crystal  space group  method  ρλ product along the least favorable axis [×10⁻¹⁶ Ω m²]
Au14InSc  Amm2  ML-DFT (r2SCAN)  15.2
SbTe  I41md  ML-DFT (r2SCAN)  310
Zr₅Sc₉Ni₃As₂C₁₅  No. 71  ML-DFT (r2SCAN)  122
Y₃MnIn₃Ge₂  No. 189  ML-DFT (r2SCAN)  44.3
La₃PtCu  No. 12  ML-DFT (r2SCAN)  33.1
Mg₄Zn₃Cu₅AgPd₁₉  No. 164  ML-DFT (r2SCAN)  19.3
Sr₂Ir₅Si₄  No. 69  ML-DFT (r2SCAN)  45.5
Co₂ZrSi  No. 123  ML-DFT (r2SCAN)  19.6
CoCrN2  P63/mmc  ML-DFT (r2SCAN)  34.2
Ti₆WZn₅  No. 65  ML-DFT (r2SCAN)  28.4
CoPt₂Ni₅  No. 139  ML-DFT (r2SCAN)  9.3
CuZn₇Ga₄  No. 164  ML-DFT (r2SCAN)  13.5
Ta₃V₃Ge₂SbC  No. 63  ML-DFT (r2SCAN)  28.9
BaPt2Mg5  Immm  ML-DFT (r2SCAN)  18.9
Ca₆As₇PAu₈  No. 156  ML-r2SCAN+rVV10  118
HfSe  No. 187  ML-DFT (r2SCAN)  274
SrCuZn  No. 187  ML-DFT (r2SCAN)  15.5
TbCo2P2  I4/mmm  ML-DFT (r2SCAN)  19.6
ErAl2Si2  P-3m1  ML-DFT (r2SCAN)  97
MoV₆Cr  No. 38  ML-DFT (r2SCAN)  10.5
Ra₂CuZrSe₅  No. 36  ML-r2SCAN+rVV10  256
Rb₂CoPd₂Ru₅  No. 71  ML-DFT (r2SCAN)  143
Hg3CuAu2  P4/mmm  ML-DFT (r2SCAN)  11.3
SrCaCuS₃  No. 63  ML-DFT (r2SCAN)  93